Estimates, from a fitted model

For each compound: ML-estimated refractive index; ML-estimated formation enthalpy [eV/atom]
Al2Ga4O9 is 1.9, -2.67
BaTi2H2O6 is 2.1, -2.73
Na2Pd3Se4H8O16 is 1.8, -1.03
Fe2H8Se3P2O12 is 1.8, -1.36
Ni0.22Zn0.78O is 2.1, -1.65
Pbam Ga4Ru2O9 is 2.3, -1.79
CaIn2Se4 is 2.6, -1.09
Hf3Zn3IF21 is 1.5, -3.19
Cs2CuSe2O14H12 is 1.5, -1.14
K0.6Mo3.4Al0.88O8 is 2.5, -2.27
BNF6 is 1.3, -1.83
BaBe2P2 is 3.1, -0.85
AgAuC2Se2 is 2.9, 0.28
CsInHfO4 is 1.9, -2.70
Se2NiBiF is 3.5, -0.86
Be0.2Mn0.8Se is 2.5, -0.81
LiIn2SbO6 is 2.0, -1.90
ZnCuAs2O7 is 1.8, -1.42
monoclinic Dy2VIO7 (P2_1/c, no. 14) is 2.0, -2.79
NH4ZnF3 is 1.5, -1.49
CuAg4Pb2(ClO2)2 is 2.5, -0.72
tantalum(V) iodide is 2.9, -0.47
KCuBr3 is 1.9, -1.12
NH4ZnCl3 is 1.6, -0.89